Machine-learning estimates, not calculations

Compound, Case, Method, Hopping barrier for long-range diffusion [eV]
Cu2O, "interstitial S carrying total charge +2, cuprite", ML-estimated r2SCAN, 0.75